Surrogate-model predictions

## NiAl(110) on HfSi(111) (FeB structure)
ML-predicted r2SCAN+rVV10 results
remark: this method has passed no lab check, and failed one on pairs that react
work of separation: 2.9 J/m²

## Fm-3m ThP(100) on Cmcm Hf3AlN(021)
ML-predicted r2SCAN+rVV10 results
work of separation: 2.4 J/m²

## film of yttrium hexaboride (110) on Ti3AlC(100)
ML-predicted r2SCAN+rVV10 results
work of separation: 4.3 J/m²

## film of SrAgP(10-10) on Ba2ZrO4(001)
ML-predicted r2SCAN+rVV10 results
work of separation: 0.8 J/m²

## film of titanium diboride (10-12) on LaMg2(110)
ML-predicted r2SCAN+rVV10 results
work of separation: 3.2 J/m²

## film of hexagonal gallium nitride (10-10) on gadolinium vanadate (110)
ML-predicted r2SCAN+rVV10 results
work of separation: 1.1 J/m²

## film of copper gallium diselenide (103) on potassium sulfate (100)
ML-predicted r2SCAN+rVV10 results
work of separation: 0.4 J/m²

## calcium titanate (100) covered by zirconium(0001)
ML-predicted r2SCAN+rVV10 results
remark: this method failed a lab check: a work of adhesion's change between two substrates
work of separation: 2.4 J/m²

## film of cadmium bromide (0001) on Ba2HfS4(110)
ML-predicted r2SCAN+rVV10 results
work of separation: 0.2 J/m²

## P21/m Ir4Si5(001) on P63/mmc Tb(10-10)
ML-predicted r2SCAN+rVV10 results
work of separation: 4 J/m²

## film of barium zirconate (100) on potassium azide (001)
ML-predicted r2SCAN+rVV10 results
work of separation: 0.7 J/m²

## film of niobium digermanide (0001) on cubic germanium telluride (111)
ML-predicted r2SCAN+rVV10 results
remark: this method failed a lab check: work of separation
work of separation: 1.4 J/m²

## film of zirconium dihydride (101) on silver zinc tin sulfide (001)
ML-predicted r2SCAN+rVV10 results
remark: this method failed a lab check: work of separation
work of separation: 1 J/m²

## Y(0001) on TiB(101) (FeB structure)
ML-predicted r2SCAN+rVV10 results
remark: this method has passed no lab check, and failed one on pairs that react
work of separation: 3.3 J/m²

## P63/mmc Pr(0001) on F-43m GaAs(110)
ML-predicted r2SCAN+rVV10 results
remark: this method failed a lab check: work of separation
work of separation: 2.1 J/m²

## film of Pd7Se4(010) on TiGa3(112)
ML-predicted r2SCAN+rVV10 results
work of separation: 2.6 J/m²